Estimated by a model fitted to DFT

tetragonal rutile SnO2, substitutional nitrogen impurity at the oxygen site next to a chromium interstitial by ML-predicted HSE06 => complex binding energy for Fermi level in the middle of the gap (positive means attraction) 1.19 eV
ZnTe, substitutional zirconium impurity at the zinc site next to the tellurium vacancy by ML-predicted HSE06 => complex binding energy for neutral pair from neutral constituents (positive means attraction) 0.66 eV
2H-WSe2 [P63/mmc], selenium vacancy next to a carbon interstitial by estimated HSE06 (remark: shallow levels aren't counted) => (+1/0) CTL above the VBM 0.75 eV
Si, substitutional boron next to substitutional fluorine by ML-HSE06 (remark: shallow levels aren't counted) => (+2/+1) CTL above the VBM 0.48 eV
m-HfO2, substitutional bromine impurity at the oxygen site next to a substitutional carbon impurity at the oxygen site by ML-predicted HSE06 (remark: shallow levels aren't counted) => (+5/+3) CTL above the VBM 2.49 eV
θ-Al2O3 [C2/m], C on O's site next to C on O's site by ML-predicted HSE06 => complex binding energy for neutral pair from neutral constituents (positive means attraction) 3.1 eV
rutile GeO2 [P42/mnm], hydrogen interstitial next to a nitrogen interstitial by ML-HSE06 => complex binding energy for H(i)[+1] + N(i)[+3] ⇌ (H(i)–N(i))[+4] (positive means attraction) -0.58 eV
ordered Hf0.5Zr0.5O2 [Pc], substitutional magnesium impurity at the hafnium site next to a substitutional sodium impurity at the zirconium site, ordered alloy structure by estimated HSE06 => complex binding energy for neutral pair from neutral constituents (positive means attraction) 1.47 eV
β-Si3N4, substitutional antimony impurity at the silicon site next to the nitrogen vacancy by ML-estimated HSE06 => complex binding energy for Sb(Si)[-1] + V(N)[-1] ⇌ (Sb(Si)–V(N))[-2] (positive means attraction) 2.6 eV
bixbyite In2O3, substitutional germanium impurity at the indium site next to a substitutional antimony impurity at the indium site by ML-predicted HSE06 => complex binding energy for Ge(In)[+1] + Sb(In)[+2] ⇌ (Ge(In)–Sb(In))[+3] (positive means attraction) -0.58 eV
CaF2 [Fm-3m], interstitial H next to interstitial vanadium (V, which isn't a vacancy) by ML-estimated HSE06 => complex binding energy for H(i)[-1] + vanadium(i)[-1] ⇌ (H(i)–vanadium(i))[-2] (positive means attraction) -0.21 eV
wurtzite GaN [P63mc], C on Ga's site next to Y on Ga's site by surrogate HSE06 (remark: shallow levels aren't counted) => (+2/+1) CTL below the CBM 2.85 eV